ML estimates for materials that may not exist (not calculations).

With ML-r2SCAN, we obtain for a-SiO2/a-HfO2 (oxide layer: 75% Po + 25% Ta) (remark: a learned potential made the glass; this method failed a lab check; the HfO2 is largely crystalline) a threshold shift of -0.865 V.